formula, space group, theory, unscreened plasma energy of the conduction electrons [eV]
TiNiGaAl, F-43m, ML-r2SCAN, 2.79